P-3m1 ZrSe2(0001) on P42/mnm TiO2(100), fit 3 | ML-r2SCAN+rVV10 with HSE06 band edges | valence band step from the substrate to the film 2.33 eV
KAs(001)/CuInS₂(110) heterojunction | ML-r2SCAN+rVV10 with HSE06 band edges | valence band step from the substrate to the film 1.02 eV
Ge (Fd-3m), Pd on Ge's site | an ML model of the study of a defect (r2SCAN, against HSE06's band edges) (remark: further charges may be stable) | ΔE_f of the defect at midgap under optimal growth conditions for its formation 1.61 eV
SrIn₂O₄ (P6₃) | ML-r²SCAN (remark: without LO-TO splitting) | highest Γ-point phonon frequency 667 cm^-1
a-SiO₂/a-HfO₂ interface with PmO_x interlayer | ML-r²SCAN (remark: a learned potential made the glass; this method failed a lab check; the HfO2 is largely crystalline) | ΔVt -0.546 V
InGaSb₂(100) [zincblende (110)]/cubic TaN(100) | ML-r2SCAN+rVV10 (remark: this method failed a lab check) | work of separation 1.11 J/m²
interface between In(101) and TiSi₂(010) (C49 type) | ML-r2SCAN+rVV10 (remark: this method failed a lab check) | work of separation 1.57 J/m²
amorphous Ge51Ta49 oxide | ML-r²SCAN (remark: a learned potential made the glass) | static relative permittivity 11.3
amorphous Si₀.₉₇Ca₀.₀₃O₁.₂N₀.₅₁ | ML-r2SCAN+rVV10 (remark: a learned potential made the glass) | energy of formation ΔE_f -2.30 eV per atom
KScCrCl6 (P3121) | ML-r2SCAN+U+rVV10 | shear modulus of elasticity 8.5 GPa
Zn2SnO4 (Imma), H on O's site | ML-r2SCAN with HSE06 band edges (remark: further charges may be stable) | trap level E_t − E_v (+1/0) 2.73 eV
Li2Se (Fm-3m) | ML-r2SCAN and r2SCAN+rVV10 | total (electronic + ionic) dielectric constant 7.3
film of CaSr on a-Al₂O₃ | ML-r²SCAN (remark: a learned potential made the glass) | work of adhesion W_ad for rigid separation 2.61 J/m²
TaN(110)/monolayer GaTe junction | ML-r2SCAN+rVV10 | work of adhesion W_adh for rigid separation 1.56 J/m²
Sn (I41/amd), dilute Co solute | ML-r²SCAN | impurity solution energy relative to its pure element 1.30 eV
amorphous Fe₈₅Co₉P₆ | ML-r²SCAN (remark: a learned potential made the glass) | density (d) 7.57 g/cm^3
film of crystalline Zr₃ScC₄ on a-Al₂O₃, with 4.5 O/nm² at the interface | ML-r²SCAN (remark: a learned potential made the glass) | work of adhesion W_ad for rigid separation 2.69 J/m²
RhTe₂/monolayer SnSe junction | ML-r2SCAN+rVV10 | work of adhesion W_adh for rigid separation 0.43 J/m²
antifluorite Rh₂P, neutral Va_{Rh}, Rh-rich growth conditions | ML-r²SCAN | E_form 1.98 eV
amorphous Au51Zr25Hf24 oxynitride with 11% N | ML-r²SCAN (remark: a learned potential made the glass) | static relative permittivity 20.3
Ti3Sn7O20 (Cmmm), N on O's site | ML-HSE06 (remark: further charges may be stable) | trap level E_t − E_v (0/-1) 1.92 eV
C5H13ClN2O2 (P21) | ML-HSE06 | predicted bandgap 6.73 eV
amorphous Hf₀.₈₇Sc₀.₁₃O₁.₅₈N₀.₂₄ | ML-r2SCAN+rVV10 (remark: a learned potential made the glass) | E 155 GPa
amorphous B₀.₈Y₀.₂O₀.₂₁N₀.₈₆ | ML-r²SCAN (remark: a learned potential made the glass) | static relative permittivity 9.7
SrCaMn4Sn2 (R-3m) | ML-r²SCAN | E_form -0.25 eV per atom
Be₂Pd₃P (R-3m) | ML-r2SCAN+rVV10 | E_form -0.32 eV per atom
Ta₁₀Zn₄Ga₆Cu₁₅Pt₅ (Pbam) | ML-r²SCAN | predicted bandgap 0.00 eV
amorphous Te₄₄S₄₂Pb₉Zn₅ | ML-r2SCAN+rVV10 (remark: a learned potential made the glass) | density (d) 4.81 g/cm^3
Mg₂NiAs₂ (P6₃/mmc) | ML-HSE06 | predicted bandgap 0.00 eV
amorphous Se₆₀Ge₁₄Te₁₄Si₉Ga₃ | an ML model of a learned potential | mass per unit volume 4.03 g/cm^3
BaBr₂ (Pnma) | ML-r2SCAN+rVV10 and HSE06 | total (electronic + ionic) dielectric constant 8.7
K₂Ni₃F₈ (R-3m), (0001) surface plane | ML-r2SCAN+U | surface energy σ 0.28 J/m²